a-Co0.7Ga0.05P0.25
functional: ML-r²SCAN
remark: a learned potential made the glass; the modulus is about 15% above a fully relaxed glass's
Young's modulus: 168 GPa